Estimates, from a fitted model

For each compound: ML-estimated fundamental band gap [electron-volts]; ML-estimated Debye temperature [K]; ML-estimated highest zone-center phonon frequency [cm-1]; ML-estimated Young's modulus [GPa]
Hg0.95Mg0.05Te (space group P63mc): 0.23 135 195 36
RbDy₇Se₁₁ (space group #64): 1.7 208 220 64
AsCsNa₂: 0.70 174 162 21
NaNdIn₂Se₅: 1.8 199 231 49
BaK₂AlF₇: 9.9 323 608 54
Ca₃Co₂Te₆: 0.45 196 236 49
Sr2CdSnSe3O12: 4.1 310 854 68
V₅.₇P₀.₃O₁₁ (space group #2): 0.52 603 813 190
Ce₄Si₃.₈As₀.₂O₃.₃₆N₆.₈₂Br₀.₈₂: 2.8 440 1101 160
Ir₂Ge₃Se₃: 0.74 315 297 180
ZnSc₂S₃.₆₄Se₀.₃₆ (space group #227): 2.0 362 375 90
Bi₂SeBr₂O₁₁: 3.8 241 880 54
CsCu4O3 (space group P4/mmm): 1.7 192 638 32
YbMg₂As₂ (space group #164): 1.1 308 273 100
ScO₃Rh: 2.0 526 663 230
C₁₆.₉₉N₀.₀₁H₂₂: 3.5 302 3337 12